Estimates, from a fitted model

Columns: ML-estimated Debye temperature Θ_D [K]; ML-estimated volume per atom [Å³]; ML-estimated thermal conductivity [W/(m K)]
ScTiZr (Im-3m) is 284, 21.9, 13.3
AgCd2AlS4 is 237, 22.9, 1.16
HoNb2Pd is 243, 19.22, 23.6
Er5(SnSb)2 is 222, 26.8, 7.8
TmSnPt is 252, 20.9, 18.5
Mo5AsSi2 is 451, 14.50, 14.1
Co3Ag is 343, 12.63, 58
NaF2 is 332, 12.47, 2.58
YbSbCu4 is 244, 15.84, 21.2
LiSm2WO6 is 389, 12.09, 2.14
Gd3Co1.77Ni0.23 is 187, 23.1, 2.13
Ce2Ta4AlMo3 is 226, 19.58, 9.3
CsSb2 is 132, 42.7, 0.78
HfTa2 is 189, 19.73, 18.7
Co2Te2O7 is 409, 11.74, 3.69
NiB2 is 743, 7.75, 49.6